{"compound": "hexagonal BiPO4", "space_group": "P6422", "method": "ML-r²SCAN", "largest shear thickness coupling k2 [%]": 1}
{"compound": "rhombohedral Sr2PbV2O8", "space_group": "R3m", "method": "ML-r²SCAN", "distance to the next valence band of its spin [eV]": 0.09}
{"compound": "tetragonal MgNb3Fe4Ni2", "space_group": "I4/mmm", "method": "ML-r²SCAN", "Poisson ratio": 0.31}
{"compound": "tetragonal Ba8Cr3PtO16", "space_group": "I422", "method": "ML-r2SCAN+U", "longitudinal sound speed [km/s]": 5.0}